Machine-learning estimates for real and hypothetical materials (not simulated directly)

[ML-r²SCAN] Au₂Ir (space group Cmcm), neutral Vac_{Au}, Au-rich limit: E_form = 0.47 eV
[ML-HSE06] Cu₃Be₂S₈ (space group P6₃mc): estimated VBM–CBM gap = 0.00 eV
[ML-r²SCAN] NbMgLaCaO₆(001) slab (space group P4): E_vac − E_VBM = 5.22 eV
[ML-r2SCAN+rVV10] In-W-Zr-O glass (cation ratio In:W:Zr = 80:14:6) (remark: a learned potential made the glass): ΔEf = -2.00 eV atom⁻¹
[ML-r²SCAN] Mg5Zr2Si2Ir4 (space group P4/mmm): ħω_p = 3.52 eV
[ML-r²SCAN] Tl solute in Rh at 550 K: intergranular segregation free energy = -0.82 eV
[ML-r²SCAN] interface between Hf₂Cu and ZnSe(001): interface energy per unit area = -0.04 J/m²
[ML-HSE06] AlCd3InSe6 (space group P-4m2): high-frequency dielectric constant ε∞ = 5.91
[ML-r²SCAN] Cd2AlTaO6 (space group R3): enthalpy of formation = -2.43 eV atom⁻¹
[ML-r²SCAN] Bi solute in Co at 650 K: intergranular segregation free energy = -1.06 eV
[ML-r²SCAN] ZnRh₂Ba (space group R-3m): estimated VBM–CBM gap = 0.00 eV
[ML-r2SCAN with HSE06 band edges] interface between Nb₆C₅ and GaAs(100) (remark: this method failed a lab check): Schottky barrier height for electrons = 0.45 eV